A fitted model's guesses for possibly hypothetical materials.

According to ML-r2SCAN+rVV10 with HSE06 band edges, P21/c Ca3WO6(10-1) on P63/mmc BN(0001) has a valence offset (film less substrate) of -1.14 eV.
According to ML-r2SCAN+rVV10 with HSE06 band edges, the stannite Cu₂CdGeTe₄(001)/hexagonal WSe₂(0001) interface, lattice match 2 has a valence offset (film less substrate) of 0.59 eV.